Estimated by a model fitted to DFT

{"formula": "hexagonal LiPd(10-11)/tetragonal Zr2Ni(211)", "xc": "estimated r2SCAN+rVV10", "work of separation [J/m²]": 2.9}